These calculated values have been blurred a little, so none is exact

Compound, Space group, Case, Theory, Remark, Result
monoclinic HfO2, P21/c, La on Hf's site next to a vacancy of O, approximate HSE06 hybrid DFT, at or just beyond a band edge in HSE06, (-2/-3) triple acceptor level above the valence band 5.62 eV
4H-SiC, -, Al substituting for Si adjacent to Ti substituting for Si, approximate HSE06 hybrid DFT, a level of Al_Si(0) may be missing, binding energy Eb for neutral pair from neutral constituents (isolated defects minus complex) -0.11 eV
AlN, -, Hf substituting for Al adjacent to Li substituting for Al, approximate HSE06 hybrid DFT, -, binding energy Eb for neutral pair from neutral constituents (isolated defects minus complex) 4.51 eV
alpha-Al2O3, #167, N substituting for O adjacent to an Al vacancy, approximate HSE06 hybrid DFT, N_O–v_Al(+2) can rearrange into a lower defect; N_O–v_Al can rearrange into a lower defect, (+4/+2) transition level above the valence band 1.2 eV
HfSiO4, I41/amd, N on O's site next to a vacancy of O, approximate HSE06 hybrid DFT, the host may rearrange around N_O–v_O(+7); N_O–v_O(+7) may not be converged; the host may rearrange around N_O–v_O(+6); N_O–v_O(+6) may not be converged, (+7/+6) transition level above the valence band 0.09 eV
fluorite-type CaF2, #225, "vanadium diffusing interstitially, doubly positive, unpaired electrons: 3", approximate r2SCAN meta-GGA, "r2SCAN's barrier changed by -0.35 eV from the smaller supercell to the larger, so it may not be converged in the cell's size", barrier to long-range migration in three dimensions 2.4 eV
zinc-blende BAs, #216, "Ag diffusing interstitially, singly positive", approximate HSE06 hybrid DFT, -, barrier to long-range migration in three dimensions 0.73 eV
Si, -, substitutional Pt adjacent to substitutional Te, approximate HSE06 hybrid DFT, -, binding energy Eb for Pt_Si^-1 + Te_Si^+1 -> (Pt_Si-Te_Si)^0 (isolated defects minus complex) 1.32 eV